Surrogate-model predictions

The nearest-neighbour configuration of the As-on-F substitution and P occupying one Ca site in CaF2 (space group Fm-3m) was studied in estimated HSE06, where its neutral complex dissociation energy equals 4.9 eV.